Machine-learning estimates, not calculations

{"compound": "HfZrO4", "space_group": "Pc", "system": "vacancy of Hf next to a vacancy of Zr, an ordered alloy", "method": "ML-predicted HSE", "binding energy (positive = bound) for Fermi level at the host's own trapped hole's level [eV]": 1.33}